Compound & Symmetry & System & Method & Remark & Result \\
\hline
SiO$_{2}$/Ba$_{3}$Au interface & - & - & ML-DFT-r2SCAN & a learned potential made the glass; this method failed a lab check & effective workfunction Φ$_{eff}$ 2.8 eV \\
Cs2Y2NpS6 & C2/m & Cs on Y's site & ML-r²SCAN with HSE06 band edges & further charges may be stable & (+/0) level relative to the valence band maximum 0.8 eV \\
interface between Au(001) and Sc$_{2}$O$_{3}$(110) (bixbyite type) & - & - & ML-r²SCAN+rVV10 with HSE06 band edges & - & n-type Schottky barrier height 3.1 eV \\
Zn$_{3}$Ni$_{2}$Zr & Imm2, No. 44 & - & ML-DFT-r2SCAN & - & plasma energy ħω_p 3.9 eV \\
VRh$_{3}$/AlGaAs$_{2}$(001) metal-semiconductor junction & - & - & ML-r²SCAN with HSE06 band edges & this method failed a lab check & n-type Schottky barrier height 0.9 eV \\
Pd$_{2}$Dy$_{2}$O$_{7}$ pyrochlore & - & - & ML-PBE0 & - & high-frequency relative permittivity 6.6 \\
AgCsF$_{2}$ & I4/mcm, No. 140 & - & ML-DFT-r2SCAN & - & bulk modulus B$_{0}$ 35 GPa \\
P6/mmm TiB$_{2}$(0001)/Pnma LaRhO$_{3}$(110) contact & - & - & ML-r²SCAN+rVV10 with HSE06 band edges & this method failed a lab check & n-type Schottky barrier height 0.8 eV \\
junction between In$_{x}$Ga$_{1-x}$Sb (x = 0.25) and In$_{x}$Ga$_{1-x}$Sb (x = 0.0625) grown on In$_{0.625}$Ga$_{0.375}$P(001) & - & - & ML-HSE06 + spin-orbit coupling & this method failed a lab check & CBM of In$_{0.0625}$Ga$_{0.9375}$Sb relative to In$_{0.25}$Ga$_{0.75}$Sb 0.1 eV \\
Ta$_{4}$Na$_{4}$SiGe$_{3}$O$_{20}$ (100) surface & C2/c, No. 15 & - & ML-DFT-r2SCAN & - & ionization potential (IP) 6.6 eV \\
Sn$_{2}$Ru$_{2}$Ce & I4/mmm, No. 139 & - & ML-PBEsol, from the Fermi surface & - & ⟨ω$_{p}$⟩ 3.0 eV \\
Fm$\bar{3}$m PbF$_{2}$(110) grown on Pn$\bar{3}$m SiC$_{2}$N$_{4}$(110) & - & - & ML-r²SCAN+rVV10 with HSE06 band edges & - & VBM of PbF$_{2}$ relative to SiC$_{2}$N$_{4}$ 0.0 eV \\
I4/mcm Mo$_{5}$Si$_{3}$(100) on a R$\bar{3}$m Bi$_{2}$Se$_{3}$(0001) substrate & - & - & ML-r²SCAN+rVV10 & this method failed a lab check & ideal work of separation 2.0 J/m^2 \\
AgRhO2 & R-3m & N on O's site, in the growth that favours it most & ML-r²SCAN with HSE06 band edges & further charges may be stable & energy of defect formation with the Fermi level at the gap centre 2.5 eV \\
GdRh2Si2 & I4/mmm & (103) surface & ML-DFT-r2SCAN & - & surface energy per unit area 1.7 J/m^2 \\
P$\bar{6}$m2 NbN(10$\bar{1}$0) on an I$\bar{4}$2d MgSiAs$_{2}$(110) substrate, lattice match 3 & - & - & ML-r²SCAN+rVV10 & this method failed a lab check & ideal work of separation 0.9 J/m^2 \\
a-Ga$_{75}$B$_{12}$Ta$_{7}$Al$_{6}$ & - & - & ML-DFT-r2SCAN & a learned potential made the glass & formation energy E$_{f}$ 0.1 eV atom⁻¹ \\
P4/mmm NbRu(101) on Fm-3m K2Te(111) & - & - & ML-r²SCAN+rVV10 & this method failed a lab check & ideal work of separation 0.8 J/m^2 \\
P3$_{1}$21 Se(10$\bar{1}$0) on a F$\bar{4}$3m AlP(110) substrate & - & - & ML-r²SCAN+rVV10 & this method failed a lab check & ideal work of separation 0.6 J/m^2 \\
non-crystalline Si$_{13}$Sb$_{4}$Te$_{62}$Se$_{21}$ & - & - & ML-r²SCAN+D3 & a learned potential made the glass & estimated gap without tail states 1.1 eV \\
monolayer WS2 on VTe2 & - & - & ML-r²SCAN+rVV10 & - & unrelaxed work of separation W$_{sep}$ 0.3 J/m^2 \\
SnZnNa$_{2}$ (010) surface & Cmcm, No. 63 & - & ML-DFT-r2SCAN & - & surface energy per unit area 0.3 J/m^2 \\
non-crystalline Se$_{17}$Sb$_{17}$S$_{66}$ & - & - & ML-DFT-HSE06 & a learned potential made the glass & estimated gap without tail states 2.1 eV \\
NaUO$_{2}$(AsO$_{4}$)·4H$_{2}$O & P4/n, No. 85 & - & ML-r²SCAN+rVV10 & without LO-TO splitting & highest phonon wavenumber at q = 0 (without LO–TO splitting) 3610 1/cm \\